Approximate values from a learned model for known or invented materials.

ML-HSE predicts that ZrAl₄Hg₂P₂S₁₆ (P2₁) has an electronic part of the relative permittivity (εel) of 5.12. ML-r²SCAN gives Li₂Rh₃P (R3̄m) a G of 59 GPa. ML-HSE predicts that H at an interstitial site (Hᵢ) in RbAuGeSe₃ (C2/m) (remark: further charges may be stable) has a (0/-) acceptor level above the valence band of 1.19 eV. an ML model of a dielectric-dependent hybrid + spin-orbit coupling gives a β-Ga₂O₃/β-(AlₓGa₁₋ₓ)₂O₃ (x = 0.75) heterostructure, coherently strained to (001)-oriented β-AlIn₀.₂₅Ga₀.₇₅O₃ (remark: this method failed a lab check) a valence band lineup (β-Ga₂O₃ measured from β-Al₁.₅Ga₀.₅O₃) of 0.27 eV. ML-r²SCAN+rVV10 gives Li2TcI6 (R-3) an electron band mass of 3.0 m_e. ML-r²SCAN predicts that Mg₈Pd₂Al (C2/m) has a G of 26.1 GPa. ML-HSEsol gives PbMg₈Hg₈Fe₁₅Se₃₂ (P4̄) an estimated bandgap energy of 1.26 eV. ML-r²SCAN+rVV10 gives 40.6In₂O₃·43.8SnO₂·15.6Ga₂O₃ glass (remark: a learned potential made the glass) a Young modulus of 116 GPa.